ML estimates for known or invented materials (not calculations):

| Crystal | Space group | System | Method | Remark | Result |
|---|---|---|---|---|---|
| film of BaSi on α-Ga2O3(0001) | - | - | ML-r2SCAN with HSE06 band edges | this method failed a lab check | electron barrier 0.04 eV |
| cubic Ag2O(110) contacted by cubic TmAu(110) | - | - | ML-r2SCAN+rVV10 with HSE06 band edges | this method failed a lab check; 4f levels left out | electron barrier 0.02 eV |
| RuC4S4 | Ibam | - | ML-r2SCAN and r2SCAN+rVV10 | - | static permittivity 6.9 |
| La2RhPd3Sn4 | P-4m2 | - | ML-r2SCAN meta-GGA | - | plasma frequency 4.21 eV |
| Ge7CSe7S21 | P-3m1 | - | ML-HSE06 hybrid DFT | - | estimated band gap 1.85 eV |
| Ba2SrS3 | Immm | interstitial Ba | ML-r2SCAN with HSE06 band edges | further charges may be stable | transition level above valence band (+1/0) 3.08 eV |
| RbHS2O7 | P2_1/c | at 300 K | ML-r2SCAN meta-GGA | - | isotopically pure lattice thermal conductivity 0.69 W/(m K) |
| Y3AgGeF12 | P2_1 | - | ML-r2SCAN, averaged at 300 K, over all directions | - | mean hole mass 9.9 mₑ |
| CaBe4CN2 | P-3m1 | - | ML-GW (G0W0@r2SCAN) | - | estimated band gap 2.03 eV |
| K0.5Ag0.5TaO3/KNb0.75Sb0.25O3 heterojunction, (001) orientation, at the in-plane lattice constant of KTaO3 | - | - | an ML model of a dielectric-dependent hybrid+SOC | this method failed a lab check | hole barrier from the first layer into the second 0.30 eV |
| Na15AuMo8O32 | C2/m | - | ML-HSE06 hybrid DFT | - | estimated band gap 3.71 eV |
| YFe2Al | Fm-3m | (111) surface | ML-r2SCAN meta-GGA | - | work function 2.92 eV |
| Mg3ZnTe4 | P-43m | - | ML-r2SCAN+rVV10 | - | mean linear thermal expansion at 300 K 5.9 ppm/K |
| Ce4Fe17Si2B6 | P4/mmm | - | ML-r2SCAN, from the Fermi surface | - | mean plasma frequency 2.12 eV |
| ZnPd3Bi2(20-1) surface | C2/m | - | an ML model of the study of adsorption in HSE06 (starting from r2SCAN's structures) | - | adsorption energy of HCOO by HSE06 -0.98 eV |
| amorphous Si0.8Al0.2O1.38N0.35/single-layer WS2 stack | - | - | ML-r2SCAN with hybrid band edges | a learned potential made the glass; this method failed a lab check | electron barrier 2.33 eV |